Surrogate-model predictions

We ran ML-r²SCAN+rVV10 on cubic LuMg (110) deposited on orthorhombic Y$_{3}$Ge$_{4}$ (001) and found that its work of separation per unit area is 2.24 J m⁻².
We ran ML-r²SCAN+rVV10 on fluorite-type DyH$_{2}$ (111) deposited on monoclinic Ir$_{4}$Si$_{5}$ (10$\bar{1}$) and found that its work of separation per unit area is 2.51 J m⁻².
We ran ML-r²SCAN+rVV10 on α-ZnAl$_{2}$S$_{4}$ (100) deposited on ferroelectric orthorhombic ZrO$_{2}$ (100) and found that its work of separation per unit area is 0.97 J m⁻².
When Pm-3m HfRu(111) on P63/mmc Ti2InN(0001) is calculated with ML-r²SCAN+rVV10, the work of separation per unit area is 4.72 J m⁻².